# Predictions of a model fitted to DFT for possibly hypothetical materials

Within ML-r²SCAN and HSE06, InFeIrO6 (I-4) is found to have an electronic permittivity of 9.2.